Estimates, from a fitted model

For each compound: ML-estimated highest phonon frequency [cm⁻¹]; ML-estimated Young's modulus [GPa]; ML-estimated indentation hardness [HV]; ML-estimated polycrystalline bulk modulus [GPa]
RbFeIO4 779 50 319 38.4
MgSiO2.99Pt0.01 925 288 1520 179
ordered Se0.75S0.25Hg 258 39.7 42.5 56
KCs2FeF6 493 42.9 182 37.1
Br6 Cs2 Mn1 239 14.9 77 12.1
orthorhombic B6 Br2 I4 N2 Pt1 (Pmc21) 1791 21.1 245 15.1
potassium triborate 1573 64 616 35.6
Cs3 Lu1 S3 296 25.0 109 20.7
Ba2KReO6 855 78 501 79
Hf2N2Se 614 214 1002 168
K2 O4 Ti1 Zn1 794 63 350 57
Eu0.95Zn0.05Se 150 72 209 51
LaInGe 214 92 285 66
I1 Mg2 Na1 O6 731 139 386 97
orthorhombic Ge1 S9 Se1 Ti2 (Pbcm) 511 38.1 201 24.0
Fe1 O1 S2 Sm1 520 104 389 85
H6 K1 Rb2 Sc1 1358 36.2 200 20.3
In1.72P0.247As0.013S3 501 49.3 235 42.2
Dy0.6Lu0.4H1.96N0.02 1239 138 419 84
NdB2C8 2133 176 1418 120
Nb0.01Ta0.99C0.98 587 511 1668 345
Rh3.5Ni0.5Se3 275 133 452 145
InSb0.2P0.8 319 77 423 63
Lu2ZnGa2Sn2Se11 272 53 306 43.2
monoclinic Cd1 Mo1 O6 Zn2 (P21/c) 844 102 534 102
Ba1 Fe1 O2 590 107 501 89
Pb0.69Sn0.31Te 36.0 62 39.5 40.9
Bi1.77Sb0.23Te3 141 48.6 90 36.3
Fe1 O1 S1 Sr1 599 83 343 70
Al1 Ge1 Te2 350 40.7 161 29.4
Cu2AsLiO5 1006 99 491 69
Ca0.91Eu0.09B6 1310 214 2629 157